Machine-learning estimates, not calculations

surrogate HSE06 predicts that Ba on Hf's site next to F on O's site in HfO2 (space group Pca21) has a complex binding energy (Fermi level at the host's own trapped hole's level, energy cost of separating the pair) of 0.45 eV. ML-HSE06 gives a calcium atom occupying a zirconium lattice site adjacent to a nitrogen interstitial in monoclinic ZrO₂ (space group P2₁/c, no. 14) a complex binding energy (Ca(Zr)′′ + Nᵢ′ → (Ca(Zr)–Nᵢ)′′′, energy cost of separating the pair) of -0.04 eV.